These calculated values have been blurred a little, so none is exact.

The approximate r2SCAN+rVV10 with HSE06 band edges prediction for the barrier height for electrons going from WSeTe to MoTeSe of MoTeSe on WSeTe is about -0.55 eV.
Approximate hybrid DFT (HSE06) E_seg (relative to bulk In₀.₅Al₀.₅P) for Cu as an interstitial at the interface of In0.5Al0.5P on In0.5Ga0.5P(001) (1.55×10¹⁴ per cm²): 0.01 eV.
Result for a F–H defect pair (Fᵢ–Hᵢ) in baddeleyite (ZrO₂) (remark: F_i–H_i can rearrange into a lower defect; F_i can rearrange into a lower defect), approximate hybrid DFT (HSE06) level, binding energy (Fermi energy at the conduction band edge, > 0 is attractive): -0.19 eV.
Approximate DFT (r2SCAN) predicts the work of adhesion W_ad for rigid separation for crystalline Zr₃Pb on an amorphous ZrO₂ substrate (remark: a learned potential made the glass) to be about 3.6 J/m2.
Q: What is the approximate hybrid DFT (HSE06) binding energy (neutral defects, > 0 is attractive) for a Ti–C defect pair (Ti_Si–Cᵢ) in 4H-SiC? A: 1.15 eV.
Going by approximate dielectric-dependent hybrid + spin-orbit coupling, the barrier height for holes going from β-Al₁.₂₅In₀.₂₅Ga₀.₅O₃ to β-Al₀.₇₅In₀.₅Ga₀.₇₅O₃ for the β-Al₁.₂₅In₀.₂₅Ga₀.₅O₃–β-Al₀.₇₅In₀.₅Ga₀.₇₅O₃ heterointerface on a (010) β-Ga₂O₃ substrate (remark: this method failed a lab check: barrier for holes) should be about -0.03 eV.
The approximate hybrid DFT (HSE06) functional places the (0/-1) thermodynamic transition level below the conduction band edge for a C–C defect pair (CN–CN) in h-BN (P6₃/mmc) at about 3.47 eV.
Approximate hybrid DFT (HSE06) predicts the metastable (-1/-2) thermodynamic transition level above the valence band edge for a Si–Sr defect pair (SiHf–SrHf) in HfO₂ (Pca2₁) to be about 1.0 eV.
For a Ga–Si defect pair (GaZr–SiZr) in monoclinic ZrO₂ (remark: some electrons of Ga_Zr–Si_Zr(-3) may be the host's own; the host may rearrange around Ga_Zr–Si_Zr(-3); some electrons of Si_Zr(-2) may be the host's own), we find the approximate DFT (r2SCAN) binding energy ((Ga_Zr-Si_Zr)′′′ formed from Ga_Zr′ + Si_Zr′′, > 0 is attractive) to be 0.3 eV.
For a Be–Be defect pair (BeB–BeB) in zinc-blende BN (remark: a level of Be_B–Be_B(0) may be missing), the (0/-1) thermodynamic transition level above the valence band edge expected from approximate DFT (r2SCAN) is about 0.3 eV.
Property: upper limit on E_mig for (0 0 1) in-plane diffusion; system: interstitial K (Kᵢ) diffusion in ordered In₀.₅Ga₀.₅As (P4̄m2, ordered zinc-blende, q = +1); approximate DFT (r2SCAN) value: 1.0 eV.
The approximate DFT (r2SCAN) number for the energy of the highest saddle point for an impurity jump of vacancy-assisted diffusion of substitutional Zn on Ni sites in NiSi (Pnma, orthorhombic) is about 2.77 eV.
The approximate r2SCAN (Ansatz, unrelaxed, k points: 2) result for the dopant segregation energy referenced to the bulk of B substituting for Si in plane 3 (site 2, 4 Si neighbors) at the a-Ti₀.₅₀Si₀.₅₀/Si interface, sample 16 is -0.48 eV.
In this work, the conduction-band offset ΔE_c (Al₀.₉In₀.₁O₁.₂₉N₀.₁₄ relative to GaN) for the amorphous Al₀.₉In₀.₁O₁.₂₉N₀.₁₄–GaN interface (remark: a learned potential made the glass; this method failed a lab check: barrier for electrons) at the approximate r2SCAN with hybrid band edges level is 1.62 eV.
For the Schottky barrier height for electrons of Nb₃B₂(100) [P4/mbm]/ZnSnSb₂(100) [I4̄2d] (remark: this method failed a lab check: a barrier's change between two metals on one substrate), approximate r2SCAN+rVV10 with HSE06 band edges yields 0.78 eV.
At the approximate DFT (r2SCAN) level, the minimum segregation energy for a solid solution of carbon in gold at a temperature of 500 K is about -0.47 eV.
With exchange and correlation described by approximate r2SCAN with HSE06 band edges, the Schottky barrier height for holes for the TiAl₂/diamond(100) interface (remark: this method failed its lab check) is about 1.6 eV.
Approximate PBE0 binding energy ((Vac_Zn-Hᵢ)× formed from Vac_Zn′ + Hᵢ•, > 0 is attractive) for a vacancy of Zn next to interstitial H in wurtzite ZnO (P63mc): about 2.59 eV.
